V₂Ga₅/germanium(110) metal-semiconductor junction by ML-DFT (r2SCAN) => interface energy E_int 1.0 J/m2
B1 C3 K2 N3 (Fdd2, no. 43) by ML-DFT (r2SCAN) => m_h 4 m_0
Ag1 Al1 Cd2 S4 (I4̄2m, no. 121), substitutional In on the Cd site (InCd), defect formation energy minimized over growth conditions by ML-r2SCAN with HSE06 band edges (remark: further charges may be stable) => defect formation enthalpy with the Fermi energy at midgap 0.0 eV
PtSn on β-Ga2O3(001) by ML-r2SCAN with HSE06 band edges (remark: this method failed a lab check) => Schottky barrier height for electrons 1.0 eV